Crystal; Functional; Remark; Effective work function [eV]
Os3Sn/SiO2 gate stack; ML-r2SCAN; "a learned potential made the glass; this method failed a lab check"; 4.43
Ni3Al/Al2O3 gate stack; ML-r2SCAN; "a learned potential made the glass; this method failed a lab check"; 4.26
Ru3Y/SiO2 gate stack; ML-r2SCAN; "a learned potential made the glass; this method failed a lab check"; 3.51
BiPt/SiO2 gate stack; ML-r2SCAN; "a learned potential made the glass; this method failed a lab check"; 3.86